Surrogate-model predictions

{"formula": "diamond cubic silicon", "sg": "Fd-3m, #227", "case": "defect pair of a substitutional silver impurity and a substitutional vanadium impurity", "xc": "ML-estimated HSE06", "pairing energy for Ag(Si)′ + vanadium(Si)^× → (Ag(Si)–vanadium(Si))′ (positive = bound) [eV]": 1.47}
{"formula": "hexagonal lanthanum oxide", "sg": "P-3m1, #164", "case": "defect pair of substitutional silver on the lanthanum site and substitutional chlorine on the oxygen site", "xc": "surrogate HSE06", "pairing energy for Ag(La)^× + Cl(O)^• → (Ag(La)–Cl(O))^• (positive = bound) [eV]": 1.33}
{"formula": "o-hafnium oxide", "sg": "Pca2_1, #29", "case": "defect pair of substitutional tungsten on the hafnium site and interstitial hydrogen", "xc": "surrogate HSE06", "remark": "shallow levels aren't counted", "trap level E_t − E_v (3+/2+) [eV]": 2.91}
{"formula": "zirconia (ZrO2)", "sg": "P4_2/nmc, #137", "case": "diffusion of zirconium-site boron via zirconium vacancies, tetragonal, charge state -5", "xc": "surrogate HSE06", "migration barrier [eV]": 2.32}
{"formula": "tantalum (Ta)", "sg": "Im-3m, #229", "case": "diffusion of tantalum-site indium via tantalum vacancies, bcc", "xc": "estimated r²SCAN", "migration barrier [eV]": 0.97}
{"formula": "4H-silicon carbide", "case": "defect pair of interstitial chlorine and interstitial hydrogen", "xc": "ML-predicted HSE06", "remark": "shallow levels aren't counted", "trap level E_t − E_v (0/2-) [eV]": 3.09}
{"formula": "alpha-alumina", "sg": "R-3c, #167", "case": "defect pair of substitutional arsenic on the aluminum site and substitutional carbon on the aluminum site", "xc": "estimated HSE06", "pairing energy for As(Al)′′ + C(Al)′ → (As(Al)–C(Al))′′′ (positive = bound) [eV]": 2.35}
{"formula": "anatase TiO2", "sg": "I41/amd", "case": "S on O's site next to W on Ti's site", "xc": "ML-predicted HSE06", "remark": "shallow levels aren't counted", "trap level E_t − E_v (4+/2+) [eV]": 1.97}
{"formula": "α-gallium nitride", "case": "defect pair of substitutional germanium on the gallium site and interstitial chlorine", "xc": "estimated HSE06", "pairing energy for E_F at midgap (positive = bound) [eV]": -0.51}
{"formula": "indium phosphide (InP)", "sg": "F-43m, #216", "case": "interstitial oxygen (O(i)) diffusion, zinc-blende, charge state -2", "xc": "ML-estimated r²SCAN", "migration barrier [eV]": 1.78}
{"formula": "Si2N2O", "sg": "Cmc21", "case": "C on O's site next to interstitial Be", "xc": "ML-predicted HSE06", "remark": "shallow levels aren't counted", "trap level E_t − E_v (2+/+) [eV]": 0.5}
{"formula": "diamond (carbon)", "case": "defect pair of a substitutional germanium impurity and a substitutional zinc impurity", "xc": "estimated HSE06", "pairing energy for neutral defects (positive = bound) [eV]": 1.96}
{"formula": "HZO (HfZrO4)", "sg": "Pc, #7", "case": "defect pair of substitutional lanthanum on the hafnium site and a zirconium vacancy, ordered alloy structure", "xc": "ML-HSE06", "remark": "shallow levels aren't counted", "acceptor ionization energy (0/-) [eV]": 1.07}
{"formula": "Sc2O3", "sg": "Ia-3", "case": "As migration by the interstitial mechanism, bixbyite, charge -1", "xc": "ML-predicted r²SCAN", "migration barrier [eV]": 1.21}
{"formula": "diamond-cubic germanium", "case": "defect pair of interstitial beryllium and interstitial sodium", "xc": "ML-HSE06", "pairing energy for E_F at midgap (positive = bound) [eV]": 0.44}
{"formula": "cubic gallium arsenide", "case": "defect pair of substitutional hafnium on the gallium site and interstitial oxygen", "xc": "ML-predicted HSE06", "pairing energy for Hf(Ga)^• + O(i)^× → (Hf(Ga)–O(i))^• (positive = bound) [eV]": 0.36}
{"formula": "tin monoxide (SnO)", "sg": "P4/nmm, #129", "case": "interstitial platinum (Pt(i)) diffusion, tetragonal, charge state 0", "xc": "ML-predicted HSE06", "migration barrier [eV]": 0.86}
{"formula": "zinc-blende SiGe", "sg": "F-43m", "case": "vanadium (V, which isn't a vacancy) on Si's site next to interstitial Cu, an ordered alloy", "xc": "ML-predicted HSE06", "pairing energy for neutral defects (positive = bound) [eV]": 1.25}
{"formula": "Ga2O3", "sg": "C2/m", "case": "Pd migration by the interstitial mechanism, β-phase, charge +2", "xc": "ML-estimated HSE06", "migration barrier [eV]": 0.92}
{"formula": "germanium dioxide (GeO2)", "sg": "P4_2/mnm, #136", "case": "interstitial vanadium diffusion, rutile, charge state +3", "xc": "ML-estimated HSE06", "migration barrier [eV]": 1.19}
{"formula": "rhombohedral lanthanum aluminate", "case": "defect pair of substitutional calcium on the lanthanum site and substitutional tin on the aluminum site", "xc": "surrogate HSE06", "remark": "shallow levels aren't counted", "trap level E_t − E_v (2+/+) [eV]": 0}
{"formula": "h-BN", "sg": "P63/mmc", "case": "F on N's site next to Re on B's site", "xc": "surrogate HSE06", "remark": "shallow levels aren't counted", "trap level E_t − E_v (+/0) [eV]": 2.63}
{"formula": "gallium antimonide (GaSb)", "sg": "F-43m, #216", "case": "interstitial phosphorus (P(i)) diffusion, zinc-blende, charge state 0", "xc": "ML-estimated HSE06", "migration barrier [eV]": 0.55}
{"formula": "2H-WS2", "sg": "P63/mmc", "case": "F on S's site next to a vacancy of W", "xc": "ML-predicted HSE06", "pairing energy for F(S)^• + V(W)′ → (F(S)–V(W))^× (positive = bound) [eV]": 2.04}